Estimates only: a machine-learned model predicted what each named method would give, and no value below is a calculation or measurement. Some random noise has been added.

Result for a single sulfur interstitial at the interface of YGa2 (relaxed from COD 1523117) on Si(100) (remark: an idealized interface), surrogate r²SCAN level, segregation energy per atom (most stable interface position minus a position inside the semiconductor): -4.68 eV.
For an extra fluorine atom between lattice sites at the interface that Si(111) forms with VIr (remark: an idealized interface), the minimum segregation energy (interface minus semiconductor interior, at the most favourable site) at the surrogate r²SCAN level of theory is -1.89 eV.
The surrogate r2SCAN+rVV10 prediction for the film-substrate work of separation (including relaxation, with the impurity remaining on the surface where it is more stable) of a film of W(110) on anti-CdI2-type Nb2C(0001) with 0.58 ML of nitrogen at the interface (remark: this method has passed no lab check, and failed one on pairs that react) is 3.97 J m-2.
The surrogate r²SCAN segregation energy (best interface site versus semiconductor bulk, negative values favour pile-up) for one silver atom in an interstitial position where Li meets Si(111) (remark: an idealized interface) is -3.0 eV.
According to surrogate r2SCAN+rVV10, the relaxed separation energy per unit area for rock salt-type TaC(001) coated with Tl(0001), with 0.56 ML of chlorine at the boundary (remark: this method has passed no lab check, and failed one on pairs that react) equals 0.61 J m-2.
We consider copper at a substitutional site neighboring zirconium at an interstitial site (Cu_Ge–Zrᵢ) in Ge, for which the surrogate HSE E_bind (> 0 is attractive) for neutral pair from neutral constituents is about 2.29 eV.
